Machine-learning estimates, not calculations

HfO2 (Pca21), Ag on Hf's site next to interstitial vanadium (V, which isn't a vacancy)
functional: surrogate HSE
E_bind for (Ag(Hf)–vanadiumᵢ)• formed from Ag(Hf)′′ + vanadiumᵢ••• (energy cost of separating the pair): 2.11 eV

3C-GaP, Nb_Ga substitutional defect adjacent to O substituting for P
functional: ML-predicted HSE06
binding energy evaluated at the conduction band's bottom: 0.74 eV

c-Si, Cl atom at an interstitial site beside B replacing a Si atom
functional: ML-predicted HSE06
binding energy (positive if they attract) (Fermi level at the conduction band's bottom): 0.7 eV

4H-SiC, Pt_Si substitution next to substitutional Sr on the Si sublattice
functional: surrogate HSE06
binding energy of the neutral pair: 0.83 eV

zinc-blende GaAs (F-43m), Cu on Ga's site next to Lu on Ga's site
functional: ML-predicted HSE06
binding energy (positive if they attract) (between neutral defects): 0.13 eV

zinc-blende CdTe, Mg replacing a Cd atom next to a N atom occupying a Te site
functional: ML-estimated HSE06
pair binding energy (Mg_Cd(0) + N_Te(-1) → Mg_Cd–N_Te(-1)): 0.32 eV

α-Al2O3, Ga_Al substitutional defect and a single Fe atom replacing Al on neighbouring sites
functional: ML-estimated HSE06
stabilization energy of the pair in Fe_Al(-2) + Ga_Al(0) → Fe_Al–Ga_Al(-2): 0.1 eV

wurtzite BeO (P63mc), Ca_Be-In_Be complex
functional: ML-estimated HSE06
fixed-charge binding energy (q = +2): -0.34 eV